Neural-network predictions for materials that may not exist (not calculations).

ML-HSE06+SOC gives the Cd₀.₆₂₅Zn₀.₃₇₅Se–Al₀.₆₂₅Ga₀.₃₇₅As₀.₃₇₅Sb₀.₆₂₅ heterointerface (substrate: GaP(001)) (remark: this method failed a lab check) a valence band offset ΔE_v (positive if lower in Al₀.₆₂₅Ga₀.₃₇₅As₀.₃₇₅Sb₀.₆₂₅) of -1.34 eV.
ML-HSE06+SOC gives the GaSb₀.₉₃₇₅As₀.₀₆₂₅–In₀.₉₃₇₅Al₀.₀₆₂₅As₀.₄₃₇₅P₀.₅₆₂₅ heterointerface (substrate: InAs(110)) (remark: this method failed a lab check) a valence band offset ΔE_v (positive if lower in In₀.₉₃₇₅Al₀.₀₆₂₅As₀.₄₃₇₅P₀.₅₆₂₅) of 0.76 eV.
ML-HSE06+SOC gives the GaAs–Si₀.₆₈₇₅Ge₀.₂₈₁₂₅Sn₀.₀₃₁₂₅ heterointerface (substrate: GaAs(001)) (remark: this method failed a lab check) a valence band offset ΔE_v (positive if lower in Si₀.₆₈₇₅Ge₀.₂₈₁₂₅Sn₀.₀₃₁₂₅) of -0.11 eV.
ML-HSE06+SOC predicts that the Ge₀.₀₉₃₇₅Si₀.₉₀₆₂₅–Ge₀.₂₁₈₇₅Si₀.₇₈₁₂₅ heterointerface (substrate: Si₀.₇₅Ge₀.₂₅(110)) (remark: this method failed a lab check) has a valence band offset ΔE_v (positive if lower in Si₀.₇₈₁₂₅Ge₀.₂₁₈₇₅) of -0.08 eV.
ML-HSE06+SOC gives In0.375Al0.625As0.75P0.25/In0.6875Ga0.3125P on InP(001) (remark: this method failed a lab check) a valence band offset ΔE_v (positive if lower in In₀.₆₈₇₅Ga₀.₃₁₂₅P) of 0.00 eV.
ML-HSE06+SOC gives the Al₀.₈₁₂₅In₀.₁₈₇₅As–In₀.₄₃₇₅Al₀.₄₃₇₅Ga₀.₁₂₅As heterointerface (substrate: GaSb(001)) (remark: this method failed a lab check) a valence band offset ΔE_v (positive if lower in In₀.₄₃₇₅Al₀.₄₃₇₅Ga₀.₁₂₅As) of -0.10 eV.
ML-HSE06+SOC gives the Mg₀.₉₃₇₅Cd₀.₀₆₂₅Se–Al₀.₉₃₇₅Ga₀.₀₆₂₅As₀.₆₂₅Sb₀.₃₇₅ heterointerface (substrate: InP(001)) (remark: this method failed a lab check) a valence band offset ΔE_v (positive if lower in Al₀.₉₃₇₅Ga₀.₀₆₂₅As₀.₆₂₅Sb₀.₃₇₅) of -1.87 eV.
ML-HSE06+SOC predicts that the In₀.₅₆₂₅Al₀.₁₈₇₅Ga₀.₂₅P–Ga₀.₈₁₂₅Al₀.₁₈₇₅As heterointerface (substrate: InP(001)) (remark: this method failed a lab check) has a valence band offset ΔE_v (positive if lower in Al₀.₁₈₇₅Ga₀.₈₁₂₅As) of -0.46 eV.
ML-HSE06+SOC gives the GaSb₀.₇₅As₀.₂₅–Cd₀.₈₁₂₅Hg₀.₁₈₇₅S heterointerface (substrate: GaSb(001)) (remark: this method failed a lab check) a valence band offset ΔE_v (positive if lower in Hg₀.₁₈₇₅Cd₀.₈₁₂₅S) of 1.52 eV.
ML-HSE06+SOC predicts that the Ga₀.₄₃₇₅In₀.₅₆₂₅As–Al₀.₆₂₅Ga₀.₃₇₅As₀.₇₅Sb₀.₂₅ heterointerface (substrate: In₀.₀₆₂₅Al₀.₉₃₇₅As(110)) (remark: this method failed a lab check) has a valence band offset ΔE_v (positive if lower in Al₀.₆₂₅Ga₀.₃₇₅As₀.₇₅Sb₀.₂₅) of 0.15 eV.
ML-HSE06+SOC gives the In₀.₃₇₅Al₀.₂₅Ga₀.₃₇₅N–Ga₀.₈₇₅In₀.₁₂₅N heterointerface (substrate: GaN(0001)) (remark: this method failed a lab check) a valence band offset ΔE_v (positive if lower in In₀.₁₂₅Ga₀.₈₇₅N) of 0.07 eV.
ML-HSE06+SOC predicts that the Cd₀.₅₆₂₅Zn₀.₄₃₇₅Se–Mg₀.₄₃₇₅Cd₀.₅₆₂₅S heterointerface (substrate: GaSb(110)) (remark: this method failed a lab check) has a valence band offset ΔE_v (positive if lower in Cd₀.₅₆₂₅Mg₀.₄₃₇₅S) of 0.72 eV.
ML-HSE06+SOC predicts that the AlSb₀.₆₈₇₅As₀.₃₁₂₅–MgTe₀.₁₈₇₅Se₀.₈₁₂₅ heterointerface (substrate: Hg₀.₆₈₇₅Cd₀.₃₁₂₅Se(001)) (remark: this method failed a lab check) has a valence band offset ΔE_v (positive if lower in MgSe₀.₈₁₂₅Te₀.₁₈₇₅) of 1.59 eV.
ML-HSE06+SOC predicts that the Cd₀.₉₃₇₅Zn₀.₀₆₂₅Se–Ga₀.₅In₀.₅As heterointerface (substrate: InP(001)) (remark: this method failed a lab check) has a valence band offset ΔE_v (positive if lower in In₀.₅Ga₀.₅As) of -0.72 eV.
ML-HSE06+SOC gives the Ge₀.₂₅Si₀.₇₅–Ge₀.₄₆₈₇₅Si₀.₅₃₁₂₅ heterointerface (substrate: Si(001)) (remark: this method failed a lab check) a valence band offset ΔE_v (positive if lower in Si₀.₅₃₁₂₅Ge₀.₄₆₈₇₅) of -0.23 eV.
ML-HSE06+SOC predicts that the Ge₀.₅Si₀.₅–Ge heterointerface (substrate: In₀.₂₅Al₀.₇₅As(110)) (remark: this method failed a lab check) has a valence band offset ΔE_v (positive if lower in Ge) of -0.30 eV.
ML-HSE06+SOC predicts that In0.3125Ga0.6875As0.125Sb0.875/InAs on GaSb(001) (remark: this method failed a lab check) has a valence band offset ΔE_v (positive if lower in InAs) of 0.60 eV.
ML-HSE06+SOC predicts that the Ga₀.₇₅In₀.₂₅As–Al₀.₁₂₅In₀.₈₇₅P heterointerface (substrate: Ge(001)) (remark: this method failed a lab check) has a valence band offset ΔE_v (positive if lower in In₀.₈₇₅Al₀.₁₂₅P) of 0.50 eV.
ML-HSE06+SOC gives the Ga₀.₅In₀.₅As–Al₀.₁₂₅Ga₀.₈₇₅As₀.₉₃₇₅Sb₀.₀₆₂₅ heterointerface (substrate: In₀.₀₆₂₅Ga₀.₉₃₇₅As(001)) (remark: this method failed a lab check) a valence band offset ΔE_v (positive if lower in Al₀.₁₂₅Ga₀.₈₇₅As₀.₉₃₇₅Sb₀.₀₆₂₅) of 0.13 eV.
ML-HSE06+SOC gives the Zn₀.₈₇₅Mg₀.₁₂₅O–Zn₀.₉₃₇₅Mg₀.₀₆₂₅O heterointerface (substrate: ZnO(101̄0)) (remark: this method failed a lab check) a valence band offset ΔE_v (positive if lower in Mg₀.₀₆₂₅Zn₀.₉₃₇₅O) of -0.04 eV.
ML-HSE06+SOC gives the In₀.₁₈₇₅Al₀.₁₈₇₅Ga₀.₆₂₅As–MgS heterointerface (substrate: GaAs(001)) (remark: this method failed a lab check) a valence band offset ΔE_v (positive if lower in MgS) of 2.51 eV.
ML-HSE06+SOC gives the In₀.₁₈₇₅Al₀.₁₂₅Ga₀.₆₈₇₅As–In₀.₃₇₅Ga₀.₆₂₅As₀.₃₇₅P₀.₆₂₅ heterointerface (substrate: GaAs(001)) (remark: this method failed a lab check) a valence band offset ΔE_v (positive if lower in In₀.₃₇₅Ga₀.₆₂₅As₀.₃₇₅P₀.₆₂₅) of 0.24 eV.
ML-HSE06+SOC gives In0.625Ga0.375As/In0.25Al0.75As0.75Sb0.25 on AlAs(110) (remark: this method failed a lab check) a valence band offset ΔE_v (positive if lower in In₀.₂₅Al₀.₇₅As₀.₇₅Sb₀.₂₅) of 0.08 eV.
ML-HSE06+SOC predicts that CdS/In0.875Al0.125P on InP(001) (remark: this method failed a lab check) has a valence band offset ΔE_v (positive if lower in In₀.₈₇₅Al₀.₁₂₅P) of -0.87 eV.